Estimates for ideal, clean interfaces

1. cubic MgPd (111) grown on α-Ti3SiC2 (0001): estimated r2SCAN+rVV10 interfacial work of separation 3.48 J/m^2
2. monoclinic HfZrO4 (001) [ferroelectric hafnia (100)] grown on cubic Rb2PtCl6 (100): estimated r2SCAN+rVV10 interfacial work of separation 0.28 J/m^2
3. R-3m KTbS2(10-14) on Fm-3m PbF2(110): estimated r2SCAN+rVV10 interfacial work of separation 0.71 J/m^2
4. tetragonal Nb5Se4 (110) grown on sillenite Bi12SiO20 (110): estimated r2SCAN+rVV10 (remark: this method failed a lab check: work of separation) interfacial work of separation 1.03 J/m^2
5. Sr(001) on LiNbO3(11−20) (lithium niobate structure): estimated r2SCAN+rVV10 (remark: this method failed a lab check: a work of adhesion's change between two substrates) interfacial work of separation 1.48 J/m^2
6. cubic RuAl (110) grown on hexagonal Tm (0001): estimated r2SCAN+rVV10 interfacial work of separation 3.91 J/m^2
7. marcasite-type OsSb2 (101) grown on orthorhombic CaBr2 (010): estimated r2SCAN+rVV10 interfacial work of separation 0.37 J/m^2
8. cubic BaNbO3 (110) grown on Chevrel-phase Mo3Te4 (11-20): estimated r2SCAN+rVV10 interfacial work of separation 0.93 J/m^2
9. R-3c MgCO3(10-14) on Fm-3m KI(100): estimated r2SCAN+rVV10 interfacial work of separation 0.25 J/m^2
10. cubic PtSn2 (111) grown on fcc Pb (111): estimated r2SCAN+rVV10 interfacial work of separation 1.09 J/m^2
11. Fd-3m Ge(110) on Fm-3m Li2Te(111): estimated r2SCAN+rVV10 interfacial work of separation 0.45 J/m^2
12. Y (0001)/RuB2 (110) interface: estimated r2SCAN+rVV10 (remark: this method has passed no lab check, and failed one on pairs that react) interfacial work of separation 3.77 J/m^2
13. Pmc21 InGaN2(010) [wurtzite (10-10)] on Pbcm TlF(100): estimated r2SCAN+rVV10 interfacial work of separation 0.65 J/m^2
14. orthorhombic CoB (110) grown on monoclinic CoGe (110): estimated r2SCAN+rVV10 interfacial work of separation 4.32 J/m^2
15. zircon-type YVO4 (100) grown on tetragonal ZnF2 (100): estimated r2SCAN+rVV10 interfacial work of separation 0.73 J/m^2
16. hexagonal TaSi2 (10-10) grown on tetragonal CuInSe2 (110): estimated r2SCAN+rVV10 (remark: this method failed a lab check: work of separation) interfacial work of separation 1.71 J/m^2
17. monoclinic Hf2Te (001) grown on orthorhombic Ru2Si (010): estimated r2SCAN+rVV10 interfacial work of separation 2.3 J/m^2
18. tetragonal CuAu (110) grown on tetragonal Co2B (101): estimated r2SCAN+rVV10 interfacial work of separation 3.11 J/m^2
19. rock-salt MgO (100) grown on orthorhombic Ag3PS4 (100): estimated r2SCAN+rVV10 interfacial work of separation 0.52 J/m^2
20. P63/mmc TiSe(10-10) on I4/mmm Pt2Si(112): estimated r2SCAN+rVV10 interfacial work of separation 1.4 J/m^2
21. Pb (111)/zinc blende-structured BN (110) interface: estimated r2SCAN+rVV10 (remark: this method failed its lab check) interfacial work of separation 0.61 J/m^2
22. P6/mmm HfB2(10-11) on Fd-3m LuRh2(111): estimated r2SCAN+rVV10 interfacial work of separation 4.51 J/m^2
23. cubic Ge (111) grown on monoclinic TiS3 (001): estimated r2SCAN+rVV10 interfacial work of separation 0.72 J/m^2
24. 413 MAX phase AlTi4N3 (0001) grown on orthorhombic CsPbBr3 (010): estimated r2SCAN+rVV10 (remark: this method failed a lab check: work of separation) interfacial work of separation 2.01 J/m^2
25. bcc W (100) grown on tetragonal CuAlS2 (101): estimated r2SCAN+rVV10 (remark: this method failed a lab check: work of separation) interfacial work of separation 2.83 J/m^2
26. P63/mmc Hf(10-10) on Pmmn CuTe(001): estimated r2SCAN+rVV10 interfacial work of separation 1.92 J/m^2
27. Pm-3n Mo3Si(110) on Pnnm FeP2(010): estimated r2SCAN+rVV10 (remark: this method failed a lab check: work of separation) interfacial work of separation 3.94 J/m^2
28. orthorhombic YAlO3 (100) grown on c-BN (110): estimated r2SCAN+rVV10 interfacial work of separation 1.98 J/m^2
29. Fm-3m Co(111) on P4/mmm NbRu(110): estimated r2SCAN+rVV10 interfacial work of separation 4.91 J/m^2
30. hexagonal Ti (10-11) grown on cubic LaN (100): estimated r2SCAN+rVV10 (remark: this method failed a lab check: work of separation) interfacial work of separation 2.42 J/m^2
31. rhombohedral B13C2 (01-12) grown on cubic CoSi2 (110): estimated r2SCAN+rVV10 interfacial work of separation 4.13 J/m^2
32. β-W (100) grown on tetragonal MnAl (001): estimated r2SCAN+rVV10 interfacial work of separation 5.09 J/m^2